Machine-learning estimates, not calculations

We ran ML-r2SCAN+rVV10 on P-3m1 Rb2PtC2(10-10) on Fm-3m AgCl(110) and found that its work of separation is 0.4 J/m².